Estimates for ideal, clean interfaces

{"formula": "trigonal MgAl2C2(0001) on rhombohedral Ba3Nb2O8(0001)", "xc": "estimated r2SCAN+rVV10", "work of separation [J/m²]": 0.63}
{"formula": "hexagonal YCu5(0001) on cubic SnTe(110)", "xc": "estimated r2SCAN+rVV10", "remark": "this method failed a lab check: work of separation", "work of separation [J/m²]": 1.56}
{"formula": "NaCl-type ThP(100) on tetragonal NbAs(101)", "xc": "estimated r2SCAN+rVV10", "work of separation [J/m²]": 1.76}
{"formula": "tetragonal NbPd3(101) on rutile-type IrO2(101)", "xc": "estimated r2SCAN+rVV10", "work of separation [J/m²]": 5.43}
{"formula": "cubic RbH(100) on cubic Si(100)", "xc": "estimated r2SCAN+rVV10", "work of separation [J/m²]": 0.76}
{"formula": "face-centered cubic Au(100) on tetragonal BaAu2O4(100)", "xc": "estimated r2SCAN+rVV10", "remark": "this method failed a lab check: work of separation", "work of separation [J/m²]": 1.73}
{"formula": "P4/mbm Hf3Si2(100) on Immm K2PtS2(011)", "xc": "estimated r2SCAN+rVV10", "remark": "this method failed a lab check: work of separation", "work of separation [J/m²]": 1.11}
{"formula": "interface between Co(0001) and corundum-type Ga2O3(11−20)", "xc": "estimated r2SCAN+rVV10", "remark": "this method failed a lab check: a work of adhesion's change between two substrates", "work of separation [J/m²]": 1.63}
{"formula": "body-centered cubic W(100) on tetragonal MoSi2(101)", "xc": "estimated r2SCAN+rVV10", "work of separation [J/m²]": 4.8}
{"formula": "cubic ZrMo2(111) on fluorite-type PtIn2(111)", "xc": "estimated r2SCAN+rVV10", "work of separation [J/m²]": 3.11}
{"formula": "body-centered cubic V(100) on tetragonal Ti5Si4(101)", "xc": "estimated r2SCAN+rVV10", "work of separation [J/m²]": 4.24}
{"formula": "I-42d CuAlSe2(110) on Fd-3m La2Zr2O7(110)", "xc": "estimated r2SCAN+rVV10", "work of separation [J/m²]": 0.91}